Machine-learning estimates, not calculations

surrogate HSE06 hybrid DFT gives aluminum at the zirconium position complexed with beryllium at the zirconium position in monoclinic ZrO2 (remark: shallow levels aren't counted) an E(-/3-) - E_VBM of 1.91 eV.
ML-predicted HSE06 hybrid DFT gives carbon at the oxygen position complexed with rhenium at the hafnium position in monoclinic HfO2 (remark: shallow levels aren't counted) an E(3+/+) - E_VBM of 2.3 eV.
ML-HSE06 hybrid DFT predicts that carbon at the boron position complexed with sodium at an interstitial site in h-BN (remark: shallow levels aren't counted) has an E(0/-) - E_VBM of 5.21 eV.
ML-HSE06 hybrid DFT gives arsenic at the carbon position complexed with hydrogen at an interstitial site in 4H-SiC (remark: shallow levels aren't counted) an E(2+/0) - E_VBM of 1.21 eV.